All results below come from a machine-learned surrogate that estimates what the named method would give; none is a calculation or measurement. Some random noise has been added.

We report the ML-predicted r²SCAN relaxed work of separation for a layer of Ta(110) on a substrate of TiAl-ended Ti3AlN(001) with silicon at an areal density of 3.0 nm^-2 sandwiched between them (remark: not checked against measurements) as 3.4 J/m2.
The value we adopt for the ML-predicted r²SCAN+rVV10 relaxed work of separation (cost per unit area of detaching the film, with the impurity on the more favourable face) of the Pt(111)/SrF2(110) stack with boron impurities at 8.5e14 cm⁻² between the layers (remark: this method failed a lab check: a work of adhesion's change between two substrates) is 0.80 J/m2.
Note on Cr(110) deposited over 6.5e14 atoms/cm² of chlorine on WB(112) (remark: this method has passed no lab check, and failed one on pairs that react): interfacial work of separation with ML-predicted r²SCAN+rVV10 is about 0.3 J/m2.
Note that the ML-predicted r²SCAN work of separation (relaxed, with the impurity staying on whichever surface gives the lower energy) for the AgMg(110)/N-ended Ta2N(11-21) junction incorporating 10.8 atoms of oxygen per square nanometre (remark: not checked against measurements) is about 1.45 J/m2.
The entry for Pt(111) on CaF2(111) with an amount of fluorine equivalent to 0.92 ML between them (remark: this method failed a lab check: a work of adhesion's change between two substrates) records the ML-predicted r²SCAN+rVV10 impurity-modified work of separation as 0.5 J/m2.
What does ML-predicted r²SCAN give for the interfacial work of separation of the interface between Sn(100) and Nb2O5(111) containing an amount of chlorine equivalent to 0.70 ML (remark: not checked against measurements)? 0.64 J/m2.
If you need the film-substrate work of separation (including relaxation, with the impurity remaining on the surface where it is more stable) for Sr(111) bonded to Al-ended V2AlC(0001) with 3.5e14 boron atoms per square centimetre in between (remark: this method has passed no lab check, and failed one on pairs that react), ML-predicted r²SCAN+rVV10 gives 1.8 J/m2.
The relaxed separation work (lower of the values for leaving the impurity on the film or on the substrate) that ML-predicted r²SCAN+rVV10 assigns to Bi(0001)/YVO4(100) with 3.7 atoms/nm² of aluminum between film and substrate (remark: this method failed a lab check: a work of adhesion's change between two substrates) is 0.7 J/m2.
We consider the Ag(111)/corundum-structured Al2O3(0001) interface after the addition of hydrogen at a dose of 5.8e14 cm^-2 (remark: this method failed a lab check: a work of adhesion's change between two substrates), for which the ML-predicted r²SCAN+rVV10 separation energy per unit area (after relaxation, impurity kept on the side that minimizes the energy) is 0.47 J/m2.
Density functional theory with ML-predicted r²SCAN puts the relaxed interfacial work of separation for an overlayer of TiN(001) on rock salt-structured TaN(001) with oxygen at a coverage of 0.28 ML at the buried interface (remark: not checked against measurements) at 1.06 J/m2.
Turning to an overlayer of Ti(0001) on VSi-ended V3Si(001) with chlorine at a dose of 3.7e14 cm^-2 at the buried interface (remark: this method has passed no lab check, and failed one on pairs that react), the ML-predicted r²SCAN+rVV10 work of separation (relaxed, with the impurity staying on whichever surface gives the lower energy) amounts to 2.55 J/m2.
Here the relaxed separation energy per unit area for a layer of NiAl(110) on a substrate of Ta2C(01-11) with nitrogen at an areal density of 11.5 nm^-2 sandwiched between them (remark: not checked against measurements) is given by ML-predicted r²SCAN as 1.8 J/m2.
Note on the In(101)/HfN(001) interface with a sheet density of 6.2e14 chlorine atoms per cm² (remark: not checked against measurements): relaxed film-substrate work of separation with ML-predicted r²SCAN is 0.33 J/m2.
